| formula | functional | remark | work of separation [J/m²] |
|---|---|---|---|
| ScNbO4 (110)/MgS (100) junction | ML-r2SCAN+rVV10 | this method failed a lab check | 0.8 |
| Fm-3m NdSb(100) on P-4m2 Si3Ge(210) [diamond structure (310)] | ML-r2SCAN+rVV10 | this method failed a lab check | 1.2 |